Q: What does ML-r2SCAN+rVV10 give for the ML WSe2/TiS2 interface?
A: The unrelaxed work of separation is 0.31 J/m².

Task: estimate the ML-r2SCAN+rVV10 result for the ML phosphorene/NiTe2 interface.
Answer: unrelaxed work of separation 0.34 J/m²

Q: What does ML-r2SCAN+rVV10 give for the ML MoSi2N4/Ga (010) interface?
A: The unrelaxed work of separation is 0.25 J/m².

Task: estimate the ML-r2SCAN+rVV10 result for the ML antimonene/VTe2 interface.
Answer: unrelaxed work of separation 0.24 J/m²